AcH<sub>3</sub> (100) surface [P-43m], from the bulk band edges by ML-HSE06 -> electron affinity 2.52 eV